# Predictions of a model fitted to DFT for real and hypothetical materials (not calculations)

Crystal & Space group & Method & Cohesive energy with spin-orbit coupling [eV/atom] \\
\hline
KTlTe & Pnma & ML-r2SCAN+rVV10 & 2.38 \\
Sc$_{2}$Ir$_{5}$SiB$_{2}$ & P4/mbm & ML-r2SCAN meta-GGA & 6.60 \\
La$_{2}$Pd$_{4}$GaSb$_{3}$ & P$\bar{4}$m2 & ML-r2SCAN meta-GGA & 4.42 \\
Bi$_{4}$Ta$_{2}$O$_{11}$ & P$\bar{1}$ & ML-r2SCAN meta-GGA & 5.14 \\
La$_{4}$PTlSb & Cmcm & ML-r2SCAN+rVV10 & 4.62 \\
Mg2Sc2Au & C2/m & ML-r2SCAN meta-GGA & 3.36 \\
ordered Mg$_{0.75}$Zn$_{0.25}$Rh & R$\bar{3}$m & ML-r2SCAN meta-GGA & 3.95 \\
Tl2SrPbCl6 & R3 & ML-r2SCAN+rVV10 & 3.18 \\
Sn$_{4}$Te & Fdd2 & ML-r2SCAN meta-GGA & 2.78 \\
Sr$_{2}$Pd$_{4}$Ge$_{3}$Sb & P$\bar{4}$m2 & ML-r2SCAN meta-GGA & 4.10 \\
copper(I) sulfide & C2/m & ML-r2SCAN+rVV10 & 3.92 \\
La$_{5}$Rh$_{2}$O$_{12}$ & C2/m & ML-r2SCAN meta-GGA & 6.13 \\
Er$_{6}$Si$_{2}$SbI$_{3}$ & C2/m & ML-r2SCAN+rVV10 & 4.72 \\
CaSn$_{3}$O(AsO$_{4}$)$_{3}$ & P2$_{1}$/m & ML-r2SCAN meta-GGA & 4.52 \\
NH$_{4}$RhMoO$_{4}$ & Ima2 & ML-r2SCAN+rVV10 & 4.51 \\
Sr$_{2}$Mn$_{4}$PtSb$_{3}$ & P$\bar{4}$m2 & ML-r2SCAN meta-GGA & 3.58 \\
Zr$_{8}$Ru$_{3}$Pd$_{2}$ & Cmmm & ML-r2SCAN meta-GGA & 5.98 \\
Mg$_{4}$Pt$_{2}$Bi$_{5}$ & P2/m & ML-r2SCAN+rVV10 & 2.84 \\
K$_{2}$Ta$_{5}$CuO$_{14}$ & Pn$\bar{3}$ & ML-r2SCAN meta-GGA & 6.65 \\
Lu6Mg8Ti2CrCd & P4/mmm & ML-r2SCAN meta-GGA & 2.92 \\
ordered HfTe$_{0.5}$Se$_{0.5}$S & C2/c & ML-r2SCAN+rVV10 & 5.47 \\
Mg$_{3}$NiHg$_{4}$S$_{8}$ & Pmc2$_{1}$ & ML-r2SCAN meta-GGA & 2.93 \\
K1 Np2 Rb4 Se8 Tl1 & R-3m, rhombohedral & ML-r2SCAN+rVV10 & 3.62 \\
La$_{2}$ScAs$_{2}$ & P4/mbm & ML-r2SCAN+rVV10 & 5.14 \\
Ac5Pt3Se7 & C2/m & ML-r2SCAN+rVV10 & 5.42 \\
LaMg$_{5}$Ag$_{2}$ & Immm & ML-r2SCAN meta-GGA & 2.42 \\
Sr2ZnSbP & P-1 & ML-r2SCAN+rVV10 & 3.42 \\
La$_{3}$Y$_{3}$Ga$_{3}$Ge$_{2}$Sb$_{4}$Pt$_{5}$ & P$\bar{6}$2m & ML-r2SCAN meta-GGA & 4.86 \\
CdPdRh2O6 & Cmmm & ML-r2SCAN meta-GGA & 4.22 \\
HfIrZnCd & F$\bar{4}$3m & ML-r2SCAN meta-GGA & 4.10 \\
AcInTe$_{2}$ & I4$_{1}$/amd & ML-r2SCAN+rVV10 & 3.88 \\
La$_{6}$Bi$_{3}$Se$_{4}$ & C2/m & ML-r2SCAN+rVV10 & 5.05 \\